the Rh(110)/single-layer BiOBr junction was studied in ML-r²SCAN+rVV10 with HSE06 band edges (remark: this method failed a lab check), where its Φ_Bn equals -0.42 eV.
Within ML-r²SCAN+rVV10 with HSE06 band edges, the ZrTe2/single-layer SnS junction (remark: this method failed a lab check) is found to have a Φ_Bn of 1.76 eV.
monolayer MoTe2 on IrTe2 was studied in ML-r²SCAN+rVV10 with HSE06 band edges (remark: this method failed a lab check), where its Φ_Bn equals 0.87 eV.
monolayer antimonene on Ga(010) was studied in ML-r²SCAN+rVV10 with HSE06 band edges (remark: this method failed a lab check), where its Φ_Bn equals 0.78 eV.
the Cu(110)/single-layer phosphorene junction was studied in ML-r²SCAN+rVV10 with HSE06 band edges (remark: this method failed a lab check), where its Φ_Bn equals 0.44 eV.
Within ML-r²SCAN+rVV10 with HSE06 band edges, the Tl(10-10)/single-layer GaS junction (remark: this method failed a lab check) is found to have a Φ_Bn of 0.36 eV.
the Ti3C2Cl2/single-layer SnO junction was studied in ML-r²SCAN+rVV10 with HSE06 band edges (remark: this method failed a lab check), where its Φ_Bn equals 2.50 eV.
Within ML-r²SCAN+rVV10 with HSE06 band edges, the RuO2(110)/single-layer GaTe junction (remark: this method failed a lab check) is found to have a Φ_Bn of 1.40 eV.
monolayer PtS2 on TiTe2 was studied in ML-r²SCAN+rVV10 with HSE06 band edges (remark: this method failed a lab check), where its Φ_Bn equals 0.79 eV.
Within ML-r²SCAN+rVV10 with HSE06 band edges, the NiSi2(110)/single-layer GeS junction (remark: this method failed a lab check) is found to have a Φ_Bn of 1.22 eV.
Within ML-r²SCAN+rVV10 with HSE06 band edges, the Ag(110)/single-layer WS2 junction (remark: this method failed a lab check) is found to have a Φ_Bn of 0.39 eV.
monolayer SnS on NiSi2(110) was studied in ML-r²SCAN+rVV10 with HSE06 band edges (remark: this method failed a lab check), where its Φ_Bn equals 1.14 eV.
monolayer Sb2Te3 on Ti2CCl2 was studied in ML-r²SCAN+rVV10 with HSE06 band edges (remark: this method failed a lab check), where its Φ_Bn equals 0.23 eV.
the HfN(100)/single-layer WSSe (S side down) junction was studied in ML-r²SCAN+rVV10 with HSE06 band edges (remark: this method failed a lab check), where its Φ_Bn equals 0.37 eV.
Within ML-r²SCAN+rVV10 with HSE06 band edges, the Sc(10-10)/single-layer ZrS3 junction (remark: this method failed a lab check) is found to have a Φ_Bn of -0.04 eV.
the AuIn2(111)/single-layer PtSe2 junction was studied in ML-r²SCAN+rVV10 with HSE06 band edges (remark: this method failed a lab check), where its Φ_Bn equals 0.75 eV.
the RuO2(110)/single-layer PbI2 junction was studied in ML-r²SCAN+rVV10 with HSE06 band edges (remark: this method failed a lab check), where its Φ_Bn equals 1.17 eV.
Within ML-r²SCAN+rVV10 with HSE06 band edges, the Rh(111)/single-layer TiS3 junction (remark: this method failed a lab check) is found to have a Φ_Bn of 0.21 eV.
the Sn(101)/single-layer antimonene junction was studied in ML-r²SCAN+rVV10 with HSE06 band edges (remark: this method failed a lab check), where its Φ_Bn equals 0.74 eV.
monolayer MoSe2 on Mo(100) was studied in ML-r²SCAN+rVV10 with HSE06 band edges (remark: this method failed a lab check), where its Φ_Bn equals 0.75 eV.
the 1T-TaS2/single-layer HfSe2 junction was studied in ML-r²SCAN+rVV10 with HSE06 band edges (remark: this method failed a lab check), where its Φ_Bn equals 0.46 eV.
Within ML-r²SCAN+rVV10 with HSE06 band edges, the Ti2CCl2/single-layer PbI2 junction (remark: this method failed a lab check) is found to have a Φ_Bn of 0.56 eV.
Within ML-r²SCAN+rVV10 with HSE06 band edges, the Cu(100)/single-layer WSSe (S side down) junction (remark: this method failed a lab check) is found to have a Φ_Bn of 0.50 eV.
monolayer MoSe2 on VSe2 was studied in ML-r²SCAN+rVV10 with HSE06 band edges (remark: this method failed a lab check), where its Φ_Bn equals 1.28 eV.